Values estimated by a neural network for real and hypothetical materials

## Bi22Sb5Se73 glass
ML-r²SCAN with HSE06's shift results
remark: a learned potential made the glass; this method failed a lab check
predicted Tauc gap: 1.27 eV

## Al0.76La0.17B0.07O0.6N0.6 glass
ML-r²SCAN with HSE06's shift results
remark: a learned potential made the glass; this method failed a lab check
predicted Tauc gap: 4.29 eV

## Al0.82Zr0.18O0.42N0.78 glass
ML-r²SCAN with HSE06's shift results
remark: a learned potential made the glass; this method failed a lab check
predicted Tauc gap: 3.67 eV

## amorphous In8Ge5Te87
ML-r²SCAN with HSE06's shift results
remark: a learned potential made the glass; this method failed a lab check
predicted Tauc gap: 0.56 eV